# Approximate values from a learned model (not calculations)

With ML-r2SCAN with hybrid band edges, we obtain for the interface between a-Zr₀.₈Ga₀.₂O₁.₉ and SiGe (remark: a learned potential made the glass; this method failed a lab check) a CBO (insulator relative to the semiconductor) of 1.50 eV.
With ML-r2SCAN with hybrid band edges, we obtain for amorphous Al0.9Y0.1N1 on GaN (remark: a learned potential made the glass; this method failed a lab check) a CBO (insulator relative to the semiconductor) of 0.90 eV.
With ML-r2SCAN with hybrid band edges, we obtain for the interface between a-Mg₀.₇Ga₀.₃O₁.₁₅ and GaN (remark: a learned potential made the glass; this method failed a lab check) a CBO (insulator relative to the semiconductor) of 0.67 eV.
Calculations on amorphous Al0.8Sc0.2O1.29N0.14 on 4H-SiC with ML-r2SCAN with hybrid band edges (remark: a learned potential made the glass; this method failed a lab check) yield a CBO (insulator relative to the semiconductor) of 1.02 eV.
With ML-r2SCAN with hybrid band edges, we obtain for the interface between a-Nb₀.₈In₀.₂O₂.₃ and InP (remark: a learned potential made the glass; this method failed a lab check) a CBO (insulator relative to the semiconductor) of 1.33 eV.
With ML-r2SCAN with hybrid band edges, we obtain for the interface between a-Sc₀.₉Hf₀.₁O₀.₉₄N₀.₄ and GaN (remark: a learned potential made the glass; this method failed a lab check) a CBO (insulator relative to the semiconductor) of 1.06 eV.
Calculations on the interface between a-Sr₀.₇Ti₀.₃O₁.₃ and GaN with ML-r2SCAN with hybrid band edges (remark: a learned potential made the glass; this method failed a lab check) yield a CBO (insulator relative to the semiconductor) of 1.73 eV.
With ML-r2SCAN with hybrid band edges, we obtain for amorphous Be0.9Ba0.1O0.86N0.1 on monolayer WSe2 (remark: a learned potential made the glass; this method failed a lab check) a CBO (insulator relative to the semiconductor) of 3.19 eV.